{"compound": "Zr", "space_group": "P6_3/mmc", "system": "dilute solid solution of arsenic", "method": "ML-r2SCAN", "solution energy E_sol (elemental solute reference) [eV]": -1.45}
{"compound": "amorphous Sb7Si3Se78Te12", "method": "ML-r2SCAN+D3", "remark": "a learned potential made the glass", "formation energy [eV per atom]": 0.02}
{"compound": "Sc3LiRb2S6", "space_group": "R3m", "system": "evaluated at temperature T = 300 K", "method": "ML-r2SCAN+rVV10", "lattice thermal conductivity κl in the absence of isotopic disorder [W/m·K]": 3.01}
{"compound": "Au4AgBa", "space_group": "F-43m", "system": "(311) surface plane", "method": "ML-RPBE", "OH adsorption energy using the revised PBE functional of Hammer, Hansen and Nørskov [eV]": -0.54}
{"compound": "GeY2Te3", "space_group": "P-3m1", "method": "ML-r2SCAN+rVV10", "estimated bandgap energy [eV]": 0.00}
{"compound": "Cmcm HfSi2(021) on P63/mmc WS2(0001)", "method": "ML-r2SCAN+rVV10", "remark": "this method failed a lab check", "separation work [J/m2]": 0.29}
{"compound": "Au2Fe13Zn4AlSr", "space_group": "P3m1", "method": "ML-r2SCAN", "modulus of rigidity (G) [GPa]": 42.8}
{"compound": "VSc4C4", "space_group": "I4/m", "system": "(001) surface plane", "method": "ML-r2SCAN+rVV10", "E_surf [J/m2]": 1.53}